Surrogate-model predictions

Within ML-predicted r2SCAN+rVV10, orthorhombic Sr₂Nb₂O₇ (010)/tetragonal AgAlS₂ (101) is found to have an interfacial work of separation of 0.6 J m⁻². Within ML-predicted r2SCAN+rVV10, trigonal SiTe₂ (011̄1)/hexagonal Cd (0001) is found to have an interfacial work of separation of 0.5 J m⁻². Within ML-predicted r2SCAN+rVV10, hexagonal Ru (101̄1)/B2 TbMg (110) is found to have an interfacial work of separation of 3.9 J m⁻². Within ML-predicted r2SCAN+rVV10, cubic Fe (110)/tetragonal Ba₂PbO₄ (112) (remark: this method failed a lab check: work of separation) is found to have an interfacial work of separation of 2.6 J m⁻². Within ML-predicted r2SCAN+rVV10, perovskite LaRhO₃ (100)/cubic ZnSe (110) is found to have an interfacial work of separation of 1.5 J m⁻². La (111) deposited on C54-type TiSi₂ (111) was studied in ML-predicted r2SCAN+rVV10 (remark: this method has passed no lab check, and failed one on pairs that react), where its interfacial work of separation equals 2.6 J m⁻². Within ML-predicted r2SCAN+rVV10, α-Al (100)/rhombohedral NaInSe₂ (011̄2) (remark: this method failed a lab check: work of separation) is found to have an interfacial work of separation of 0.6 J m⁻². Within ML-predicted r2SCAN+rVV10, β-Ta₂N (101̄0)/orthorhombic ScGe₂ (010) is found to have an interfacial work of separation of 3.2 J m⁻². P4/mmm TaRu(101) on P21/c Bi2O3(10-1) was studied in ML-predicted r2SCAN+rVV10 (remark: this method failed a lab check: work of separation), where its interfacial work of separation equals 1.9 J m⁻². Within ML-predicted r2SCAN+rVV10, tetragonal VNi₃ (112)/tetragonal Si₃Ge (112) [diamond structure (110)] (remark: this method failed a lab check: work of separation) is found to have an interfacial work of separation of 3.8 J m⁻². NiAl(110) on Sc2Si2O7(110) (thortveitite structure) was studied in ML-predicted r2SCAN+rVV10 (remark: this method failed a lab check: a work of adhesion's change between two substrates), where its interfacial work of separation equals 0.8 J m⁻². Within ML-predicted r2SCAN+rVV10, P63/mmc Ru2B3(10-12) on Pm-3m CoAl(100) is found to have an interfacial work of separation of 5.6 J m⁻².